Machine-learning estimates, not calculations

Within ML-predicted r2SCAN+rVV10, cubic PtIn$_{2}$(111) on a cubic ScAs(100) substrate is found to have a work of separation W$_{sep}$ of 1.04 J/m2.

cubic TiRe(110) on a rhombohedral B$_{6}$O(01$\bar{1}$2) substrate was studied in ML-predicted r2SCAN+rVV10 (remark: this method failed a lab check: work of separation), where its work of separation W$_{sep}$ equals 4.53 J/m2.